Estimated by a model fitted to DFT

[ML-predicted HSE06] hexagonal La2O3, Cd substituting for La paired with a Sc_La substitution (remark: shallow levels aren't counted): E(+1/0) − E_VBM = 0.75 eV
[surrogate HSE06] 4H-SiC, Ba on C's site next to Cl on C's site (remark: shallow levels aren't counted): location of ε(+3/+2) above the valence band edge = 0.97 eV
[ML-predicted HSE06] rutile GeO2, Ca on Ge's site next to Sn on Ge's site (remark: shallow levels aren't counted): +1/0 thermodynamic level below the CBM = 3.43 eV
[ML-estimated r2SCAN] ZnTe (space group F-43m), molybdenum hopping via vacancies, zinc-blende, on Zn's site, paired with a vacancy of Zn, charge -3: migration barrier = 1.44 eV